These calculated values have been blurred a little, so none is exact

| Formula | Space group | System | Functional | Remark | Result |
|---|---|---|---|---|---|
| 4H-carborundum | - | C vacancy paired with B replacing C | approximate HSE06 | - | donor level (+1/0) above E<sub>v</sub> 1.42 eV |
| monoclinic ordered Hf<sub>0.5</sub>Zr<sub>0.5</sub>O<sub>2</sub> | Pc | W replacing Hf paired with La replacing Zr, ordered alloy | approximate HSE06 | - | acceptor level (0/-1) above E<sub>v</sub> 3.52 eV |
| diamond cubic elemental silicon | Fd-3m | H interstitial defect paired with substitutional Se | approximate HSE06 | - | donor level (+1/0) above E<sub>v</sub> 1.41 eV |
| monoclinic gallium sesquioxide | - | S replacing O paired with Hf replacing Ga | approximate HSE06 | Hf_Ga–S_O(+5) may not be converged; the host may rearrange around Hf_Ga–S_O(+5) | transition level (+5/+3) above E<sub>v</sub> 1.08 eV |
| theta-Al2O3 | C2/m | Ga on Al's site next to Ga on Al's site | approximate HSE06 | some electrons of Ga_Al–Ga_Al(-2) may be the host's own; the host may rearrange around Ga_Al–Ga_Al(-2) | transition level (0/-2) above E<sub>v</sub> 6.83 eV |
| monoclinic HfO2 | P21/c | N on O's site next to Sn on Hf's site | approximate HSE06 | - | transition level (+1/-1) above E<sub>v</sub> 1.94 eV |
| wurtzite gallium mononitride | P6<sub>3</sub>mc | Ga vacancy paired with Mn replacing Ga | approximate HSE06 | - | acceptor level (0/-1) above E<sub>v</sub> 0.91 eV |
| monoclinic ZrO2 | P21/c | Cl on O's site next to interstitial H | approximate HSE06 | at or just beyond a band edge in HSE06 | double acceptor level (-1/-2) above E<sub>v</sub> 4.94 eV |
| wurtzite AlN | P63mc | Be on Al's site next to a vacancy of Al | approximate HSE06 | Be_Al–v_Al(+1) can rearrange into a lower defect; the host may rearrange around Be_Al–v_Al(+1); Be_Al–v_Al can rearrange into a lower defect | donor level (+1/0) above E<sub>v</sub> 1.32 eV |
| beta-trisilicon tetranitride | P6<sub>3</sub>/m | N vacancy paired with Ti replacing Si | approximate HSE06 | - | double acceptor level (-1/-2) above E<sub>v</sub> 4.26 eV |